ML estimates for real and hypothetical materials

ML-DFT (r2SCAN) predicts that Zn2Al2Ca3Sr in P4mm has a product of resistivity and electron mean free path along the least favourable axis of 30 ×10⁻¹⁶ Ω m².
ML-r2SCAN+rVV10 predicts that SnP3 in R-3m has a product of resistivity and electron mean free path along the least favourable axis of 34 ×10⁻¹⁶ Ω m².
ML-DFT (r2SCAN) predicts that Sn8Ni12SrBa3 in Cccm has a product of resistivity and electron mean free path along the least favourable axis of 43 ×10⁻¹⁶ Ω m².
ML-DFT (r2SCAN) gives Au2Co4Sc3La6 in P-6c2 a product of resistivity and electron mean free path along the least favourable axis of 40 ×10⁻¹⁶ Ω m².
ML-DFT (r2SCAN) predicts that InMg2Sc3 in Cmcm has a product of resistivity and electron mean free path along the least favourable axis of 29 ×10⁻¹⁶ Ω m².
ML-DFT (r2SCAN) gives Sc5Ag2Rh2Cu in P4/mbm a product of resistivity and electron mean free path along the least favourable axis of 21 ×10⁻¹⁶ Ω m².
ML-DFT (r2SCAN) predicts that Al2Zr3Hf3 in R32 has a product of resistivity and electron mean free path along the least favourable axis of 16 ×10⁻¹⁶ Ω m².
ML-DFT (r2SCAN) gives TaV4Al3 in Pmmm a product of resistivity and electron mean free path along the least favourable axis of 41 ×10⁻¹⁶ Ω m².
ML-DFT (r2SCAN) gives CuNiAs6 in C2/m a product of resistivity and electron mean free path along the least favourable axis of 23 ×10⁻¹⁶ Ω m².
ML-DFT (r2SCAN) gives Sn4Co2Rh in Cmmm a product of resistivity and electron mean free path along the least favourable axis of 38 ×10⁻¹⁶ Ω m².
ML-DFT (r2SCAN) predicts that ScMg3Cu8 in P3m1 has a product of resistivity and electron mean free path along the least favourable axis of 15 ×10⁻¹⁶ Ω m².
ML-DFT (r2SCAN) gives Zn3Ca3Ba in R-3m a product of resistivity and electron mean free path along the least favourable axis of 35 ×10⁻¹⁶ Ω m².
ML-DFT (r2SCAN) gives ZnAg4Sr in Pmma a product of resistivity and electron mean free path along the least favourable axis of 22 ×10⁻¹⁶ Ω m².
ML-DFT (r2SCAN) predicts that CuRh3Pd2Te8 in P-6m2 has a product of resistivity and electron mean free path along the least favourable axis of 26 ×10⁻¹⁶ Ω m².
ML-DFT (r2SCAN) gives Ti4Co5In in P4/mmm a product of resistivity and electron mean free path along the least favourable axis of 47 ×10⁻¹⁶ Ω m².
ML-DFT (r2SCAN) predicts that AlGa2PdZr in I-4m2 has a product of resistivity and electron mean free path along the least favourable axis of 29 ×10⁻¹⁶ Ω m².